{"formula": "Pd6Al2Sb", "sg": "P-62m", "xc": "ML-r2SCAN", "estimated VBM–CBM gap [eV]": 0.00}
{"formula": "Ga₂Ti₅P₂", "sg": "No. 64", "xc": "ML-r2SCAN", "estimated VBM–CBM gap [eV]": 0.00}
{"formula": "Ta₈Ag₇NaO₂₄", "sg": "No. 146", "xc": "ML-HSE06", "high-frequency dielectric constant": 5.05}
{"formula": "Ti₂AlTe₄", "sg": "No. 12", "case": "(101) face", "xc": "an ML model of the study of adsorption in HSE06+D4 (starting from r2SCAN's structures)", "HSE06-D4 adsorption energy of H₂O [eV]": -0.86}
{"formula": "Sb(0001) on TiAl-ended Ti3AlN(001) (antiperovskite structure)", "xc": "ML-r2SCAN+rVV10", "remark": "this method failed a lab check", "W_sep [J/m^2]": 1.43}
{"formula": "Er₂SrO₄", "sg": "No. 62", "xc": "ML-r2SCAN, quasi-harmonic to first order", "r²SCAN orientation-averaged coefficient of linear thermal expansion at room temperature [×10⁻⁶ K⁻¹]": 9.7}
{"formula": "PdTa₆N₄", "sg": "No. 139", "xc": "ML-r2SCAN", "room-temperature resistivity [μΩ·cm]": 42.0}
{"formula": "Ca–Nb–B glass (44 at.% Ca, 32 at.% Nb and 24 at.% B)", "xc": "ML-r2SCAN", "remark": "a learned potential made the glass", "gravimetric density [g/cc]": 3.17}
{"formula": "LaB₅C", "sg": "No. 99", "xc": "ML-r2SCAN", "plasma frequency ωp [eV]": 3.67}
{"formula": "BYSiOx glass (B:Y:Si = 62:25:13)", "xc": "ML-r2SCAN with HSE06's shift", "remark": "a learned potential made the glass; this method failed a lab check", "estimated E_Tauc [eV]": 6.76}
{"formula": "MgIClO₆", "sg": "No. 173", "xc": "ML-r2SCAN+U", "CBM effective mass [m0]": 1.13}
{"formula": "junction between In₀.₁₂₅Ga₀.₈₇₅N and Al₀.₆₂₅Ga₀.₃₇₅N on a (10−10) In₀.₂₅Al₀.₇₅N substrate", "xc": "ML-HSE06 + SOC", "remark": "this method failed a lab check", "CBO (Al₀.₆₂₅Ga₀.₃₇₅N − In₀.₁₂₅Ga₀.₈₇₅N) [eV]": 0.95}
{"formula": "BaTaF7", "sg": "Pa-3", "case": "Ti on Ta's site, in the growth that favours it most", "xc": "ML-r2SCAN with HSE06 band edges", "remark": "further charges may be stable", "midgap formation energy [eV]": 0.09}
{"formula": "TaSb5O12", "sg": "R-3m", "case": "Ta vacancy, in the growth that favours it most", "xc": "ML-r2SCAN with HSE06 band edges", "remark": "further charges may be stable", "midgap formation energy [eV]": 6.06}
{"formula": "Co₃TeO₆", "sg": "No. 148", "xc": "ML-r2SCAN+U, with HSE06's ε∞", "total (electronic + ionic) dielectric constant": 10.7}
{"formula": "InBa₄P₄", "sg": "No. 137", "xc": "ML-r2SCAN+rVV10", "shear modulus [GPa]": 16.5}
{"formula": "Y18ZnNi4S7", "sg": "P-1", "case": "(111) surface", "xc": "ML-r2SCAN", "surface formation energy [J/m^2]": 1.00}
{"formula": "Ca₄As₂Se", "sg": "No. 227", "xc": "ML-r2SCAN+rVV10", "CBM effective mass [m0]": 0.45}
{"formula": "I4/mmm Ba2ZrS4(001) on P41212 SiO2(100)", "xc": "ML-r2SCAN+rVV10 with HSE06 band edges", "VBO (Ba₂ZrS₄ − SiO₂) [eV]": 2.22}
{"formula": "trigonal SrZn₂As₂(0001)/monoclinic niobium pentoxide (100) heterointerface", "xc": "ML-r2SCAN+rVV10 with HSE06 band edges", "VBO (SrZn₂As₂ − Nb₂O₅) [eV]": 3.95}
{"formula": "AgMo7P3O26", "sg": "P-1", "xc": "ML-r2SCAN+U+rVV10", "mh* [m0]": 5.1}
{"formula": "tetragonal zirconia-structured zirconia(101) covered by AgMg(110)", "xc": "ML-r2SCAN+rVV10 with HSE06 band edges", "n-type Schottky barrier height [eV]": 1.10}
{"formula": "Cd₃MgSe₄", "sg": "No. 215", "xc": "ML-r2SCAN", "mean linear CTE at room temperature [×10⁻⁶ K⁻¹]": 4.7}
{"formula": "AlGaMo₄C₂", "sg": "No. 187", "xc": "ML-r2SCAN", "plasma frequency ωp [eV]": 4.92}
{"formula": "Ga₃YbFr₆F₁₈", "sg": "No. 1", "xc": "ML-DD-r2SCANH with spin-orbit coupling", "estimated VBM–CBM gap [eV]": 8.56}
{"formula": "Mo₃LaI₄O₁₂", "sg": "No. 204", "case": "V(Mo) (q = 0) defect, under molybdenum-rich conditions", "xc": "ML-r2SCAN", "defect formation enthalpy ΔHf [eV]": 4.69}
{"formula": "hexagonal terbium(10-10)/hexagonal AuSn(10-11) junction", "xc": "ML-r2SCAN+rVV10", "remark": "this method failed a lab check", "W_sep [J/m^2]": 3.11}
{"formula": "TiSi3", "sg": "Pm-3m", "case": "Si and Ti on each other's sites, charge: 0", "xc": "ML-r2SCAN", "antisite pair formation energy (nearby sites) [eV]": 2.25}
{"formula": "C₆H₇Br₂N", "sg": "No. 14", "case": "(021) face", "xc": "ML-r2SCAN", "ionization potential [eV]": 6.15}
{"formula": "HfCaGe₂", "sg": "No. 11", "xc": "ML-r2SCAN", "bulk modulus B [GPa]": 85}
{"formula": "Co₄HfAl", "sg": "No. 216", "xc": "ML-r2SCAN", "plasma frequency ωp [eV]": 3.47}
{"formula": "ZrTi on amorphous HfO2", "xc": "ML-r2SCAN", "remark": "a learned potential made the glass; this method failed a lab check", "effective gate work function φm,eff [eV]": 3.56}